Predictions of a model fitted to DFT for possibly hypothetical materials (not calculations)

With an ML model of a dielectric-dependent hybrid with spin–orbit coupling, we obtain for the Sr₀.₅Ca₀.₅Zr₀.₇₅Ti₀.₂₅O₃/K₀.₅Na₀.₅TaO₃ heterojunction grown on SrTiO₃(001) (remark: this method failed a lab check) a band offset CBM(K₀.₅Na₀.₅TaO₃) − CBM(Sr₀.₅Ca₀.₅Zr₀.₇₅Ti₀.₂₅O₃) of -0.86 eV. Calculations on KNbO3/AgTaO3 on PrScO3(001) with an ML model of a dielectric-dependent hybrid with spin–orbit coupling (remark: this method failed a lab check) yield a band offset CBM(AgTaO₃) − CBM(KNbO₃) of 0.76 eV. Calculations on the β-Al₀.₇₅In₀.₅Ga₀.₇₅O₃/β-Al₁.₂₅In₀.₂₅Ga₀.₅O₃ heterojunction grown on β-Al₁.₂₅In₀.₅Ga₀.₂₅O₃(001) with an ML model of a dielectric-dependent hybrid with spin–orbit coupling (remark: this method failed a lab check) yield a band offset CBM(β-Al₁.₂₅In₀.₂₅Ga₀.₅O₃) − CBM(β-Al₀.₇₅In₀.₅Ga₀.₇₅O₃) of 0.58 eV. With an ML model of a dielectric-dependent hybrid with spin–orbit coupling, we obtain for β-Al0.25In0.25Ga1.5O3/β-Al0.5Ga1.5O3 on β-Al0.5In0.25Ga1.25O3(−201) (remark: this method failed a lab check) a band offset CBM(β-Al₀.₅Ga₁.₅O₃) − CBM(β-Al₀.₂₅In₀.₂₅Ga₁.₅O₃) of 0.19 eV. With an ML model of a dielectric-dependent hybrid with spin–orbit coupling, we obtain for the AgNb₀.₅Sb₀.₅O₃/NaSbO₃ heterojunction grown on PrScO₃(001) (remark: this method failed a lab check) a band offset CBM(NaSbO₃) − CBM(AgNb₀.₅Sb₀.₅O₃) of -1.27 eV. Calculations on PbTiO3/PbSn0.5Ti0.5O3 on Ba0.5Ca0.5TiO3(001) with an ML model of a dielectric-dependent hybrid with spin–orbit coupling (remark: this method failed a lab check) yield a band offset CBM(PbSn₀.₅Ti₀.₅O₃) − CBM(PbTiO₃) of 0.51 eV. Calculations on the PbTi₀.₂₅Ge₀.₇₅O₃/CaHfO₃ heterojunction grown on LaAl₀.₅Ga₀.₅O₃(001) with an ML model of a dielectric-dependent hybrid with spin–orbit coupling (remark: this method failed a lab check) yield a band offset CBM(CaHfO₃) − CBM(PbTi₀.₂₅Ge₀.₇₅O₃) of 2.80 eV. Calculations on the β-AlIn₀.₅Ga₀.₅O₃/β-Al₀.₅In₀.₂₅Ga₁.₂₅O₃ heterojunction grown on β-AlIn₀.₂₅Ga₀.₇₅O₃(001) with an ML model of a dielectric-dependent hybrid with spin–orbit coupling (remark: this method failed a lab check) yield a band offset CBM(β-Al₀.₅In₀.₂₅Ga₁.₂₅O₃) − CBM(β-AlIn₀.₅Ga₀.₅O₃) of 0.09 eV. Calculations on the BiAl₀.₅Lu₀.₅O₃/SrSn₀.₅Ti₀.₅O₃ heterojunction grown on SrZr₀.₅Sn₀.₅O₃(001) with an ML model of a dielectric-dependent hybrid with spin–orbit coupling (remark: this method failed a lab check) yield a band offset CBM(SrSn₀.₅Ti₀.₅O₃) − CBM(BiAl₀.₅Lu₀.₅O₃) of 0.81 eV. Calculations on the LaAl₀.₇₅In₀.₂₅O₃/Ba₀.₅Sr₀.₅TiO₃ heterojunction grown on La₀.₅Bi₀.₅Al₀.₂₅Sc₀.₇₅O₃(001) with an ML model of a dielectric-dependent hybrid with spin–orbit coupling (remark: this method failed a lab check) yield a band offset CBM(Ba₀.₅Sr₀.₅TiO₃) − CBM(LaAl₀.₇₅In₀.₂₅O₃) of -2.59 eV. With an ML model of a dielectric-dependent hybrid with spin–orbit coupling, we obtain for the KNb₀.₇₅Sb₀.₂₅O₃/CaHfO₃ heterojunction grown on BaSnO₃(001) (remark: this method failed a lab check) a band offset CBM(CaHfO₃) − CBM(KNb₀.₇₅Sb₀.₂₅O₃) of 3.20 eV. Calculations on β-Al1.25In0.25Ga0.5O3/β-Al1.5In0.5O3 on β-Ga2O3(010) with an ML model of a dielectric-dependent hybrid with spin–orbit coupling (remark: this method failed a lab check) yield a band offset CBM(β-Al₁.₅In₀.₅O₃) − CBM(β-Al₁.₂₅In₀.₂₅Ga₀.₅O₃) of 0.06 eV. Calculations on the PbZr₀.₅Sn₀.₅O₃/Ba₀.₅Sr₀.₅TiO₃ heterojunction grown on KTaO₃(001) with an ML model of a dielectric-dependent hybrid with spin–orbit coupling (remark: this method failed a lab check) yield a band offset CBM(Ba₀.₅Sr₀.₅TiO₃) − CBM(PbZr₀.₅Sn₀.₅O₃) of -0.32 eV. Calculations on the KNbO₃/BiLuO₃ heterojunction grown on PbTiO₃(001) with an ML model of a dielectric-dependent hybrid with spin–orbit coupling (remark: this method failed a lab check) yield a band offset CBM(BiLuO₃) − CBM(KNbO₃) of 1.78 eV. With an ML model of a dielectric-dependent hybrid with spin–orbit coupling, we obtain for the SrZrO₃/BaSn₀.₅Ge₀.₅O₃ heterojunction grown on LaScO₃(001) (remark: this method failed a lab check) a band offset CBM(BaSn₀.₅Ge₀.₅O₃) − CBM(SrZrO₃) of -3.58 eV. With an ML model of a dielectric-dependent hybrid with spin–orbit coupling, we obtain for the BiAl₀.₇₅Lu₀.₂₅O₃/NaNbO₃ heterojunction grown on BaSnO₃(001) (remark: this method failed a lab check) a band offset CBM(NaNbO₃) − CBM(BiAl₀.₇₅Lu₀.₂₅O₃) of -0.31 eV. Calculations on the AgNbO₃/Sr₀.₅Pb₀.₅Hf₀.₅Ti₀.₅O₃ heterojunction grown on BiAl₀.₂₅Sc₀.₇₅O₃(001) with an ML model of a dielectric-dependent hybrid with spin–orbit coupling (remark: this method failed a lab check) yield a band offset CBM(Sr₀.₅Pb₀.₅Hf₀.₅Ti₀.₅O₃) − CBM(AgNbO₃) of 1.34 eV. Calculations on the BaZrO₃/Ba₀.₅Pb₀.₅Zr₀.₅Sn₀.₅O₃ heterojunction grown on KNbO₃(001) with an ML model of a dielectric-dependent hybrid with spin–orbit coupling (remark: this method failed a lab check) yield a band offset CBM(Ba₀.₅Pb₀.₅Zr₀.₅Sn₀.₅O₃) − CBM(BaZrO₃) of -0.31 eV. Calculations on the β-Ga₂O₃/β-(Al₀.₆₂₅Ga₀.₃₇₅)₂O₃ heterojunction grown on β-Ga₂O₃(2̄01) with an ML model of a dielectric-dependent hybrid with spin–orbit coupling (remark: this method failed a lab check) yield a band offset CBM(β-Al₁.₂₅Ga₀.₇₅O₃) − CBM(β-Ga₂O₃) of 1.03 eV. With an ML model of a dielectric-dependent hybrid with spin–orbit coupling, we obtain for the PbTiO₃/La₀.₅Y₀.₅InO₃ heterojunction grown on LaScO₃(001) (remark: this method failed a lab check) a band offset CBM(La₀.₅Y₀.₅InO₃) − CBM(PbTiO₃) of 1.51 eV. With an ML model of a dielectric-dependent hybrid with spin–orbit coupling, we obtain for the LaGaO₃/BiGaO₃ heterojunction grown on SrTiO₃(001) (remark: this method failed a lab check) a band offset CBM(BiGaO₃) − CBM(LaGaO₃) of -1.50 eV. With an ML model of a dielectric-dependent hybrid with spin–orbit coupling, we obtain for the BaSnO₃/BaHf₀.₇₅Sn₀.₂₅O₃ heterojunction grown on SrZrO₃(001) (remark: this method failed a lab check) a band offset CBM(BaHf₀.₇₅Sn₀.₂₅O₃) − CBM(BaSnO₃) of 3.24 eV. With an ML model of a dielectric-dependent hybrid with spin–orbit coupling, we obtain for the β-Al₀.₇₅In₀.₂₅GaO₃/β-(Al₀.₇₅In₀.₂₅)₂O₃ heterojunction grown on β-Al₀.₂₅Ga₁.₇₅O₃(2̄01) (remark: this method failed a lab check) a band offset CBM(β-Al₁.₅In₀.₅O₃) − CBM(β-Al₀.₇₅In₀.₂₅GaO₃) of 0.47 eV. Calculations on the SrHfO₃/KTaO₃ heterojunction grown on BiInO₃(001) with an ML model of a dielectric-dependent hybrid with spin–orbit coupling (remark: this method failed a lab check) yield a band offset CBM(KTaO₃) − CBM(SrHfO₃) of -2.42 eV.